Estimates, from a fitted model

For each compound: ML-estimated in-plane lattice constant [Å]; ML-estimated heat conductivity [W/(m K)]; ML-estimated characteristic Debye temperature [kelvins]
hexagonal Au6 Rb4 Se5 (P$\bar{6}$2c) = 9.80 0.60 104
hexagonal V$_2$As$_{0.2}$S$_{0.8}$C (P6$_3$/mmc) = 3.515 11.4 569
tetragonal Pt10 Ti8 Zn1 (P4/nnc) = 6.292 9.2 265
cubic O8 Ti1 W2 (P2$_1$3) = 9.25 3.69 338
tetragonal Au1 Mg12 (I4/mmm) = 9.21 60 337
SrNb3Se6 (P6322) = 6.90 2.14 254
cubic ZnFe$_{0.65}$Ga$_{1.35}$O$_4$ (Fd$\bar{3}$m) = 8.40 5.7 550
cubic In$_7$Ni$_{0.3}$Pd$_{2.7}$ (Im$\bar{3}$m) = 9.98 40.1 243
hexagonal Fe1 In1 Nd3 Se7 (P6$_3$) = 10.50 0.82 217
hexagonal V$_{0.7}$Ta$_{0.3}$B$_2$ (P6/mmm) = 3.085 65 874
hexagonal C1 F1 Fe1 O3 (P$\bar{6}$2c) = 7.15 4.58 451
NdPtB (P-62m) = 6.231 11.1 239
rhombohedral Ca1 Ce1 N2 (R$\bar{3}$m) = 3.859 8.3 436
cubic Fe7 Zn1 (Fm$\bar{3}$m) = 6.33 34.8 394
MnSbPO (P4/nmm) = 3.886 6.3 260
cubic Co4 Os1 (Fm$\bar{3}$m) = 4.784 32.6 407